{"compound": "Ti0.64Se0.36 glass", "method": "ML-r2SCAN+rVV10", "remark": "a learned potential made the glass", "Young's modulus [GPa]": 99}
{"compound": "amorphous Zr50Ca42Y8 oxynitride with 9% N", "method": "ML-r²SCAN", "remark": "a learned potential made the glass", "static dielectric constant": 18.9}
{"compound": "LiMgSbS4", "space_group": "#1", "method": "ML-HSEsol", "remark": "without LO-TO splitting", "highest zone-center phonon [cm-1]": 424}
{"compound": "Zn2GaIr3SeS7", "space_group": "#15", "method": "ML-HSE06", "electronic permittivity": 8.9}
{"compound": "GaGeN3", "space_group": "#162", "system": "V_N defect, growth conditions giving the lowest defect formation energy", "method": "ML-r2SCAN with HSE06 band edges", "remark": "further charges may be stable", "formation energy with Fermi level in mid gap [eV]": 1.39}
{"compound": "BaYTiGe5B2", "space_group": "I4/mmm", "method": "ML-PBEsol", "shear modulus [GPa]": 60}
{"compound": "vanadium(110) on a scandium oxide (110) substrate", "method": "ML-r2SCAN+rVV10 with HSE06 band edges", "electron barrier [eV]": 1.29}
{"compound": "TiSn2O6", "space_group": "P-421m", "method": "ML-r2SCANh", "electronic permittivity": 4.60}